These calculated values have been blurred a little, so none is exact

compound  space group  system  functional  remark  result
α-quartz SiO2  P3_221, No. 154  P substituting for Si neighboring a Si vacancy  approximate HSE06  P_Si–v_Si(-1) has rearranged away from the named sites; the host may rearrange around P_Si–v_Si(-1)  (0/−) level relative to the valence band maximum 3.05 eV
beta-Ga2O3  -  N substituting for O neighboring a Ga vacancy  approximate HSE06  N_O–v_Ga(+1) can rearrange into a lower defect; N_O–v_Ga can rearrange into a lower defect  (+/3−) level relative to the valence band maximum 3.1 eV
monoclinic HfO2  P21/c  Ca on Hf's site next to W on Hf's site  approximate HSE06  -  (−/2−) level relative to the valence band maximum 3.86 eV
hexagonal GaN  -  Be substituting for Ga neighboring F substituting for N  approximate HSE06  -  (+/−) level relative to the valence band maximum 2.77 eV